Estimates, from a fitted model

# ML-estimated atomic volume [Å³]; ML-estimated formation enthalpy [eV/at.]; ML-estimated Debye temperature [K]; ML-estimated thermal conductivity [W m⁻¹ K⁻¹]
Ca<sub>2</sub>ScCoAsO<sub>3</sub>: 14.63 -2.6 395 3.98
NaNi2Se2: 18.24 -0.56 226 4.83
PrMgSe: 25.4 -1.4 255 11.5
orthorhombic K<sub>2</sub>PIrOF<sub>5</sub> (P2<sub>1</sub>2<sub>1</sub>2<sub>1</sub>): 16.77 -2.5 202 0.91
CsFeI<sub>3</sub>Cl<sub>6</sub>: 32.5 -0.9 126 0.74
Na9La2O7: 15.32 -2.1 421 3.29
monoclinic As<sub>2</sub>C<sub>9</sub>H<sub>3</sub>SNCl<sub>2</sub> (C2/c): 15.07 0.13 214 2.35
Co<sub>2</sub>SnIr: 13.69 -0.13 306 31.6
Pr2BaMgS5: 24.2 -2.2 288 1.02
PCdBiO<sub>5</sub>: 13.52 -1.9 325 1.61
K2MnS3O11: 13.81 -1.9 362 1.87
SrAl<sub>3</sub>P<sub>4</sub>ClO<sub>15</sub>: 13.03 -3.0 553 2.64
LiS<sub>2</sub>: 17.83 -0.75 381 2.91
Ag<sub>3</sub>Gd<sub>2</sub>BP<sub>4</sub>H<sub>2</sub>O<sub>17</sub>: 12.06 -2.4 358 0.98
Sr<sub>5</sub>CaSe<sub>6</sub>: 29.4 -2.3 264 4.24
Sm<sub>2</sub>Ge<sub>2</sub>Co: 20.7 -0.79 314 1.98